# Values estimated by a neural network for real and hypothetical materials

compound & symmetry & case & functional & IP [eV] \\
\hline
(20-1)-oriented BeZn15O16 surface & Cm & from the bulk band edges & ML-hybrid DFT (HSE06) & 7.1 \\
(10-14)-oriented SnHfO3 surface & R-3 & from the bulk band edges & ML-DFT (r2SCAN) & 5.3 \\